These calculated values have been blurred a little, so none is exact

According to approximate HSE06, F at an O site next to Mg in place of one Si atom in α-quartz SiO2 has a binding energy evaluated at the conduction band's bottom of -1.32 eV.